Machine-learning estimates, not calculations

Q: What does surrogate r²SCAN+rVV10 give for α-Ga(100)/fcc copper(110)?
A: The work of separation is 2.55 J/m².

Task: estimate the surrogate r²SCAN+rVV10 result for delafossite PtCoO₂(11-20)/marcasite-type copper diselenide (001).
Answer: work of separation 1.36 J/m²

Task: estimate the surrogate r²SCAN+rVV10 result for Pm-3m NiAl(110) on Pm-3m Sr3BiN(110) (remark: this method failed a lab check: work of separation).
Answer: work of separation 1.01 J/m²

Task: estimate the surrogate r²SCAN+rVV10 result for orthorhombic antiperovskite Ba₃GeO(010)/rhombohedral praseodymium aluminate (01-12).
Answer: work of separation 2.27 J/m²

Q: What does surrogate r²SCAN+rVV10 give for Cmcm NbB(010) on F-43m YPtSb(110) (remark: this method failed a lab check: work of separation)?
A: The work of separation is 2.95 J/m².

Q: What does surrogate r²SCAN+rVV10 give for fcc cobalt(100)/α-Th(111)?
A: The work of separation is 4.07 J/m².

Q: What does surrogate r²SCAN+rVV10 give for hexagonal molybdenum monocarbide (10-10)/orthorhombic silver sulfate (011) (remark: this method failed a lab check: work of separation)?
A: The work of separation is 1.44 J/m².

Task: estimate the surrogate r²SCAN+rVV10 result for a film of lead(001) on molybdenum dioxide (100) (tugarinovite type) (remark: this method has passed no lab check, and failed one on pairs that react).
Answer: work of separation 0.66 J/m²

Task: estimate the surrogate r²SCAN+rVV10 result for hexagonal thulium(0001)/tin selenide (111) (Cmcm) (remark: this method failed a lab check: work of separation).
Answer: work of separation 2.59 J/m²

Task: estimate the surrogate r²SCAN+rVV10 result for cubic indium phosphide (110)/tetragonal Rb₂HgO₂(001).
Answer: work of separation 0.22 J/m²

Q: What does surrogate r²SCAN+rVV10 give for C2/c Pd5B2(100) on Pca21 ZrO2(110) (remark: this method failed a lab check: work of separation)?
A: The work of separation is 1.64 J/m².

Q: What does surrogate r²SCAN+rVV10 give for hexagonal hafnium(10-11)/CsCl-type HoHg(100)?
A: The work of separation is 2.93 J/m².

Task: estimate the surrogate r²SCAN+rVV10 result for hexagonal SrPd₅(11-21)/rhombohedral La₂GeI₂(0001) (remark: this method failed a lab check: work of separation).
Answer: work of separation 0.72 J/m²

Q: What does surrogate r²SCAN+rVV10 give for D88 pentatitanium trisilicide (10-10)/B₂₇-TiB(001)?
A: The work of separation is 4.81 J/m².

Q: What does surrogate r²SCAN+rVV10 give for hexagonal Ti₂GaC(0001)/cubic PdCu₃(100)?
A: The work of separation is 4.66 J/m².

Task: estimate the surrogate r²SCAN+rVV10 result for hexagonal chromium aluminum carbide (0001)/L21 Co₂MnGe(100).
Answer: work of separation 5.58 J/m²

Q: What does surrogate r²SCAN+rVV10 give for cubic germanium(100)/tetragonal bismuth oxyiodide (001)?
A: The work of separation is 0.34 J/m².

Task: estimate the surrogate r²SCAN+rVV10 result for orthorhombic barium iodide (100)/tetragonal barium triselenide (001).
Answer: work of separation 0.57 J/m²

Task: estimate the surrogate r²SCAN+rVV10 result for a film of rhodium(111) on YLF(101) (scheelite type) (remark: this method failed a lab check: a work of adhesion's change between two substrates).
Answer: work of separation 0.61 J/m²

Q: What does surrogate r²SCAN+rVV10 give for hexagonal chromium aluminum carbide (0001)/tetragonal Hf₃Si₂(100)?
A: The work of separation is 4.27 J/m².

Task: estimate the surrogate r²SCAN+rVV10 result for D022 NbGa₃(112)/trigonal aluminum phosphate (10-10) (remark: this method failed a lab check: work of separation).
Answer: work of separation 0.61 J/m²

Task: estimate the surrogate r²SCAN+rVV10 result for pyrite-type palladium diarsenide (100)/β′-TaRu(101).
Answer: work of separation 3.14 J/m²

Q: What does surrogate r²SCAN+rVV10 give for hexagonal zinc(0001)/orthorhombic SrGd₂O₄(100) (remark: this method failed a lab check: work of separation)?
A: The work of separation is 0.69 J/m².

Q: What does surrogate r²SCAN+rVV10 give for β′-NbRu(101)/rhombohedral SrNiF₆(11-20) (remark: this method failed a lab check: work of separation)?
A: The work of separation is 4.75 J/m².